# Predictions of a model fitted to DFT for materials that may not exist

Be4SiAs2Se3 (I-4m2) by ML-DFT-r2SCAN => mh* 0.42 mₑ
Ag5CuB10O18 (P2_1) by ML-DFT-r2SCAN => mh* 16.2 mₑ
calcium niobium oxide Ca2Nb2O7 (C2/m) by ML-DFT-r2SCAN => mh* 3.05 mₑ
B15C24N13 (P-6) by ML-DFT-r2SCAN => mh* 0.68 mₑ
Ba2MgAl2As4 (C2/m) by ML-r2SCAN+rVV10 => mh* 0.65 mₑ
La2O(CN2)2 (Pm) by ML-DFT-r2SCAN => mh* 1.54 mₑ
Ho(SeO3)Cl (Pnma) by ML-DFT-r2SCAN => mh* 4.6 mₑ
C15H12ClN5O (P21) by ML-r2SCAN+rVV10 => mh* 9.3 mₑ
C20H20F4Zr8O10 (P-1) by ML-r2SCAN+rVV10 => mh* 5.5 mₑ
gallium aluminum magnesium fluoride GaAlMgF6 (C2/m) by ML-r2SCAN+U => mh* 2.81 mₑ
CuMn2Hf3(PO4)6 (P1) by ML-r2SCAN+U => mh* 25.8 mₑ
ordered Cs1.5K0.5CdBr4 (P-3m1) by ML-r2SCAN+rVV10 => mh* 3.9 mₑ
C12H9Cl4NO2 (P-1) by ML-r2SCAN+rVV10 => mh* 8.9 mₑ
Si10H14Br2IN (P-1) by ML-r2SCAN+rVV10 => mh* 3.8 mₑ
Na4Ta3AlW2O17 (Ima2) by ML-DFT-r2SCAN => mh* 3.5 mₑ
scandium tungsten nitride ScW2N5 (P2_1/c) by ML-DFT-r2SCAN => mh* 1.75 mₑ